Estimates, from a fitted model

Columns: ML-estimated band gap [electronvolts]; ML-estimated melting temperature [kelvin]; ML-estimated formation energy [eV/at.]; ML-estimated θ_D [K]
AgZn2In0.8Rb0.2Se4 1.51, 1300, -0.67, 210
LiMgAlF6 12.54, 1200, -3.79, 600
orthorhombic Sr2In2Se5 (Pbca) 2.14, 1200, -1.38, 200
Na3PO3.94S0.06 5.68, 1300, -2.49, 480
CsGe5YO12 4.89, 1600, -2.29, 400
Na1.75K0.25LiMoF6 4.55, 1000, -2.93, 370
Na0.75Li0.25PrSe2 2.51, 1500, -1.89, 230
Ba0.95Sr0.05Y2CoO5 2.15, 2200, -3.12, 400